Estimates from a network trained on simulations for known or invented materials

[ML-r²SCAN] ZnRuNb (Cmcm, no. 63): imaginary part of the dielectric constant due to interband transitions at 3 eV = 24.1